Neural-network predictions for materials that may not exist:

Within ML-r2SCAN, La2Ir2Si2B (space group C2/m) is found to have an estimated band gap of 0.00 eV.
Within ML-r2SCAN+rVV10 with HSE06 band edges, Cu3Au(111)/Al-terminated LiAlO2(101) is found to have an electron barrier of 3.36 eV.
glassy Fe49Co39Mo12 was studied in ML-r2SCAN (remark: a learned potential made the glass; the modulus is about 15% above a fully relaxed glass's), where its Young's modulus equals 160 GPa.
the a-Hf0.6In0.4O1.8/single-layer MoTe2 interface was studied in ML-r2SCAN with hybrid band edges (remark: a learned potential made the glass; this method failed a lab check), where its electron barrier equals 0.50 eV.
Within ML-r2SCAN+rVV10, (HfO2)0.767(Al2O3)0.111(TiO2)0.122 glass (remark: a learned potential made the glass) is found to have a formation energy of -3.60 eV/atom.
Within ML-r2SCAN, amorphous Hf93Al7 oxynitride with 25% N (remark: a learned potential made the glass) is found to have a static dielectric constant of 21.6.
Within ML-r2SCAN+rVV10, La12As35Se53 glass (remark: a learned potential made the glass) is found to have a density of 4.85 g/cm³.
Within ML-HSE06, CdGa2Se4 (space group P-1) is found to have an estimated band gap of 2.12 eV.